Surrogate-model predictions

According to ML-estimated r²SCAN+rVV10, the K₂Se₃ (100) [Cmc2₁]/GeTe (112̄0) [R3m] interface has a W_sep of 0.6 J/m².
According to ML-estimated r²SCAN+rVV10, Fm-3m LaH2(111) on P63/mmc ScAl3C3(0001) (remark: this method failed a lab check: work of separation) has a W_sep of 1.5 J/m².
According to ML-estimated r²SCAN+rVV10, the Bi (0001) [R3̄m]/Cu (110) [Fm3̄m] interface has a W_sep of 1.2 J/m².
According to ML-estimated r²SCAN+rVV10, R-3c Ga2O3(01-12) on C2/c Ta2O5(100) has a W_sep of 2.9 J/m².
At the ML-estimated r²SCAN+rVV10 level, the VB (010) [Cmcm]/MgSiAs₂ (101) [I4̄2d] interface (remark: this method failed a lab check: work of separation) shows a W_sep of 2.9 J/m².
At the ML-estimated r²SCAN+rVV10 level, P4/mmm FePt(101) on I41/amd TbVO4(100) (remark: this method failed a lab check: work of separation) shows a W_sep of 1.1 J/m².
At the ML-estimated r²SCAN+rVV10 level, the HfSi (001) [Pnma]/Pt₂Ge₃ (100) [Pnma] interface shows a W_sep of 2.9 J/m².
According to ML-estimated r²SCAN+rVV10, a Sr (111)/HfC (001) stack (remark: this method has passed no lab check, and failed one on pairs that react) has a W_sep of 1.3 J/m².